Machine-learning estimates, not calculations

* I4/mmm Pt2Si(101) on Fm-3m NaBr(100): ML-estimated r2SCAN+rVV10 (remark: this method failed a lab check: work of separation) work of separation per unit area 0.48 J m-2